Surrogate-model predictions for known or invented materials.

crystal, symmetry, system, method, ionisation energy [eV]
EuOHCl, No. 186, (10-12) surface, ML-r2SCAN, 2.5
AlNa6As3, No. 176, (0001) surface, ML-r2SCAN, 3.2